# ML estimates for materials that may not exist (not first-principles results)

With ML-DFT-r2SCAN, we obtain for a V5MoBiSb(010) slab (space group Pmm2) a surface energy of 1.82 J/m2. Calculations on a Ba5CdMg2Si4O16(201) slab (space group C2/m) with ML-DFT-r2SCAN yield a surface energy of 0.95 J/m2. Calculations on an AgZn2AlTe4(110) slab (space group I-42m) with ML-DFT-r2SCAN yield a surface energy of 0.32 J/m2. With ML-DFT-r2SCAN, we obtain for a TaFe3Al6Si2(112) slab (space group P4/nmm) a surface energy of 1.79 J/m2. Calculations on a La14Y7In4Cu2(001) slab (space group Pbcn) with ML-DFT-r2SCAN yield a surface energy of 0.90 J/m2. With ML-DFT-r2SCAN, we obtain for a Ba3Cu10Si2(110) slab (space group I4/mmm) a surface energy of 0.78 J/m2. Calculations on the (01-11) surface of ZnGeS2 (space group P3m1) with ML-DFT-r2SCAN yield a surface energy of 0.33 J/m2. With ML-r2SCAN+rVV10, we obtain for the (131) surface of K4BaI3Br3 (space group C2/m) a surface energy of 0.20 J/m2.